1. rhombohedral Hg2CdO2(TeO4) in R3m: ML-r2SCAN meta-GGA electron polaron mass 0.331 m_0
2. orthorhombic Cs2CuPdS4 in Fddd: ML-r²SCAN+rVV10 and r²SCAN electron polaron mass 2.60 m_0
3. monoclinic Na11Mg3ScMo10O40 in Pm: ML-r2SCAN meta-GGA electron polaron mass 14.0 m_0
4. monoclinic BaMgGe2O6 in C2/c: ML-r2SCAN meta-GGA electron polaron mass 0.59 m_0